Surrogate-model predictions for known or invented materials

Within ML-r2SCAN+rVV10, LaAuBi2 (I4/mmm) is found to have a lowest principal unscreened plasma frequency of 2.5 eV.

CaMoTe3O12 (P2) was studied in ML-r2SCAN shifted to the HSE06 gap, where its optical birefringence at 589 nm equals 0.22.

Within ML-r2SCAN meta-GGA, ZnPr4Sn8 (Pmm2) is found to have a density of states at the Fermi level of 0.33 per eV per atom.

Within ML-r2SCAN meta-GGA, Fe8Al2As3N3 (P-3m1) is found to have a fraction of daylight transmitted by a 10-nm-thick film of 23 %.

NaIrF5 (C2/c) was studied in ML-r2SCAN meta-GGA, where its highest spin moment in any atom-centred sphere equals 0.5 μB.

Within ML-r2SCAN meta-GGA, BaRa3Ge2O8 (P1) is found to have a m*_pol (electron) of 0.7 m_e.

Within ML-r2SCAN meta-GGA, ZrPd9Ag2 (P4/mmm) is found to have a formation energy E_f calculated with spin–orbit coupling (SOC) of -0.3 eV atom⁻¹.

Within ML-r2SCAN meta-GGA, Ca3C3Te (Cmmm) is found to have an electron m* (∥ c) of 0.5 m_e.